Approximate values from a learned model for real and hypothetical materials:

| compound | symmetry | method | effective mass of electrons [m_e] |
|---|---|---|---|
| monoclinic C8K10O8 | P21/c | ML-r2SCAN+rVV10 | 4.7 |
| monoclinic GdOHSe | P21/m | ML-r²SCAN | 3.8 |
| NaSrSi3 | I41/acd | ML-r²SCAN | 0.66 |
| triclinic Al2NaGeAsO8 | P-1 | ML-r²SCAN | 0.49 |